Machine-learning estimates for known or invented materials:

cubic TlGa$_{3}$As$_{4}$ [No. 215], Ba$_{\mathrm{Tl}}$, growth conditions most conducive to defect formation | ML-r²SCAN with HSE06 band edges (remark: further charges may be stable) | formation energy with Fermi level at valence band top (charge +1): 3.5 eV
BeSiAsSb [I212121], As vacancy, in the growth that favours it most | ML-r²SCAN with HSE06 band edges (remark: further charges may be stable) | formation energy with Fermi level at valence band top (charge +1): 2.1 eV
monoclinic Nb$_{2}$O$_{5}$ [No. 12], Cl$_{\mathrm{O}}$, growth conditions most conducive to defect formation | ML-r²SCAN with HSE06 band edges (remark: further charges may be stable) | formation energy with Fermi level at valence band top (charge +1): -1.7 eV
triclinic C$_{15}$H$_{16}$N$_{2}$O$_{5}$S [No. 2], In$_{\mathrm{N}}$, growth conditions most conducive to defect formation | ML-r²SCAN with HSE06 band edges (remark: further charges may be stable) | formation energy with Fermi level at valence band top (charge +1): 2.1 eV
trigonal SrMg$_{2}$S$_{3}$ [No. 164], Er$_{\mathrm{Sr}}$, growth conditions most conducive to defect formation | ML-r²SCAN with HSE06 band edges (remark: further charges may be stable) | formation energy with Fermi level at valence band top (charge +1): -2.8 eV
triclinic WO$_{3}$ [No. 2], H$_{\mathrm{i}}$, growth conditions most conducive to defect formation | ML-r²SCAN with HSE06 band edges (remark: further charges may be stable) | formation energy with Fermi level at valence band top (charge +1): -2.4 eV
Hg3MgS4 [P-43m], Co on Mg's site, in the growth that favours it most | ML-r²SCAN+rVV10 with HSE06 band edges (remark: further charges may be stable) | formation energy with Fermi level at valence band top (charge +1): -0.3 eV
tetragonal La$_{4}$Si$_{2}$O$_{7}$Se$_{3}$ [No. 141], P$_{\mathrm{Si}}$, growth conditions most conducive to defect formation | ML-r²SCAN with HSE06 band edges (remark: further charges may be stable) | formation energy with Fermi level at valence band top (charge +1): -0.7 eV